Estimated by a model fitted to DFT

surrogate r2SCAN+rVV10 run on cubic CoSi(100) on a tetragonal Zr9S2(001) substrate finished: interfacial work of separation = 3.8 J/m²
surrogate r2SCAN+rVV10 run on hexagonal NbAu2(11-20) on a cubic ThP(100) substrate finished: interfacial work of separation = 2.6 J/m²